Approximate values: calculated results with some random noise added.

If you need the hole barrier for PdCu on a CdZnTe2(001) substrate (remark: this method failed its lab check), approximate r2SCAN with HSE06 band edges gives about 0.66 eV.
With exchange and correlation described by approximate r2SCAN with HSE06 band edges, the hole barrier for ScNiSi on a 6H-SiC(0001) substrate (remark: this method failed its lab check) is 2.57 eV.
Note on Rh3Nb/amorphous Al2O3 (remark: a learned potential made the glass; doubtful): hole barrier with approximate r2SCAN with HSE06 band edges is about 3.55 eV.
We report the approximate r2SCAN with HSE06 band edges hole barrier for Ti5Ge3 on an AlGaN2(000-1) substrate (remark: this method failed its lab check) as about 2.11 eV.
For a system consisting of GeO2(10-10) [P3121] with a SrAg5(0001) [P6/mmm] overlayer (remark: this method failed a lab check: a barrier's change between two metals on one substrate), the approximate r2SCAN+rVV10 with HSE06 band edges hole barrier is about 3.72 eV.
Estimated hole barrier for 1L-arsenene supported on HfSiS (remark: this method failed a lab check: a barrier's change between two contacts, against spectra) (approximate r2SCAN+rVV10 with HSE06 band edges): 0.58 eV.
The short answer is that the approximate r2SCAN with HSE06 band edges hole barrier for YSb on an InP(100) substrate (remark: this method failed a lab check: a barrier's change between two contacts on one III–V crystal; this method failed a lab check: a barrier's change between two nitrides or other such compounds on Si or Ge) is about 1.8 eV.
